Sr₂Pd₂HfSn₄ in C2/m | ML-r2SCAN+rVV10 | estimated bandgap: 0.00 eV
amorphous Si23Ga52S25 | ML-r2SCAN+rVV10 (remark: a learned potential made the glass) | modulus of elasticity in tension: 80 GPa
RhTe₂/single-layer Bi₂Se₃ junction | ML-r2SCAN+rVV10 with HSE06 band edges (remark: this method failed a lab check) | E_c − E_F at the interface: -0.38 eV
a-Ga₈Ge₂₅Si₆Se₆₁ (at.%) | ML-r2SCAN+D3 (remark: a learned potential made the glass) | formation energy E_f: -0.29 eV per atom